Q: What does ML-r2SCAN give for AuAgHfSe4 (110) (space group P4122)?
A: The surface energy is 0.33 J/m2.

Task: estimate the ML-r2SCAN result for amorphous Co48Nb12Y11Zr29 (remark: a learned potential made the glass).
Answer: density 7.38 g/cm³

Task: estimate the ML-r2SCAN result for La2Au4AlGa (0001) (space group P-3m1).
Answer: surface energy 1.05 J/m2

Task: estimate the ML-HSE06 result for the (011) surface of NiO6F2 (space group P-1) (from the bulk band edges).
Answer: ionization energy 8.50 eV

Q: What does ML-DD-r²SCANH with spin-orbit coupling give for LaYSc6N8 (space group P21/c)?
A: The predicted band gap is 0.91 eV.

Task: estimate the ML-r²SCAN+U and HSE06 result for MoTlCrF6 (space group P21/m).
Answer: static dielectric constant 10.2

Q: What does ML-r²SCAN+rVV10 with HSE06 band edges give for the monoclinic HfSe3 (001)/YTaO4 (010) [C2/c] interface?
A: The valence offset (film less substrate) is 2.60 eV.

Q: What does ML-r²SCAN+rVV10 give for Ag2ZrMnS4 (010) (space group P2/c)?
A: The ionization energy is 5.50 eV.

Q: What does ML-r2SCAN give for the diamond (111)–MgCu2 interface?
A: The interface energy is 3.39 J/m².

Q: What does ML-r2SCAN give for Y8O (space group P-62m)?
A: The bulk modulus is 49.3 GPa.

Q: What does ML-r²SCAN+U give for Pd2Ti5O11 (space group P1)?
A: The bulk modulus is 153 GPa.

Q: What does ML-r²SCAN+rVV10 with HSE06 band edges give for the trigonal SnS2 (0001)/kesterite Ag2ZnSnS4 (001) interface?
A: The valence offset (film less substrate) is -1.38 eV.

Q: What does ML-r²SCAN+rVV10 with HSE06 band edges give for Ta(110) on PbF2(111) (fluorite structure)?
A: The electron barrier is 2.26 eV.

Task: estimate the ML-r2SCAN result for Zn2LuZrHO5 (space group Cm).
Answer: formation energy -2.53 eV/atom

Task: estimate the ML-r2SCAN result for BaScAl2Au2 (space group Pnnm).
Answer: plasma frequency 3.00 eV

Task: estimate the ML-r2SCAN result for a film of MoPt on amorphous HfSiO4 (remark: a learned potential made the glass).
Answer: unrelaxed work of separation 1.34 J/m²

Task: estimate the ML-r²SCAN+D3 result for amorphous As29S11Se60 (remark: a learned potential made the glass).
Answer: formation energy 0.00 eV/atom

Q: What does ML-r2SCAN give for Lu3Rh5O12 (space group Ia-3d)?
A: The static dielectric constant is 16.6.

Q: What does ML-r²SCAN+U give for Li2Ni4O5 (space group P4/mcc)?
A: The shear modulus is 100 GPa.

Q: What does ML-r2SCAN give for Be5Te3Se2 (space group I-4m2)?
A: The static dielectric constant is 8.0.

Task: estimate the ML-r²SCAN+rVV10 result for amorphous Hf64Lu20Al16 oxide (remark: a learned potential made the glass).
Answer: Young's modulus 144 GPa

Q: What does ML-r2SCAN give for CaY2S3 (010) (space group Immm)?
A: The adsorption energy of CO by r2SCAN is -0.68 eV.

Task: estimate the ML-r2SCAN result for Pd2Mo (space group Cm).
Answer: shear modulus 84 GPa

Q: What does an ML model of a dielectric-dependent hybrid with spin–orbit coupling give for SrHf0.5Ti0.5O3/SrSnO3 on KTaO3(001) (remark: this method failed a lab check)?
A: The hole barrier from the first layer into the second is 0.52 eV.

Q: What does ML-r2SCAN give for In in dilute solid solution in Pd?
A: The heat of solution from its element is -2.00 eV.

Q: What does ML-r2SCAN give for Sr5ZnGa4 (310) (space group P4/mmm)?
A: The work function is 2.85 eV.

Task: estimate the ML-HSE06 result for Cu2Li2USe4 (space group C2/m).
Answer: predicted band gap 1.57 eV

Task: estimate the ML-r2SCAN result for the Pt(Ir) alloy at 850 K.
Answer: free energy of segregation to grain boundaries 0.05 eV

Q: What does ML-HSE06 give for Be3CdCr8Se16 (space group R3m)?
A: The predicted band gap is 1.05 eV.

Q: What does ML-HSE06 give for Li2Al4Te7 (100) (space group C2) (from the bulk band edges)?
A: The ionization energy is 6.37 eV.

Task: estimate the ML-HSE06 with spin–orbit coupling result for the In0.6875Al0.1875Ga0.125As/InxGa1−xAs (x = 0.25) heterojunction on InAs0.6875Sb0.3125(001) (remark: this method failed a lab check).
Answer: electron barrier from the first layer into the second -0.16 eV

Q: What does ML-r²SCAN with HSE06 band edges give for lanthanum on the scandium site (La_Sc) in BaLa2Sc2O7 (space group P42/mnm) (remark: further charges may be stable)?
A: The transition level above valence band (+1/0) is 0.68 eV.